At the ML-r2SCAN meta-GGA level, Ca3InZn2 (P4/mmm) shows a longitudinal speed of sound of 4.19 km/s. According to ML-r2SCAN meta-GGA, Sr5Zn2In (I4/mcm) has a longitudinal speed of sound of 3.19 km/s. At the ML-r2SCAN meta-GGA level, Y2Ni4AlGe3 (P-4m2) shows a longitudinal speed of sound of 5.49 km/s. At the ML-r2SCAN+rVV10 level, CdSc2Se4 (I-4) shows a longitudinal speed of sound of 3.67 km/s.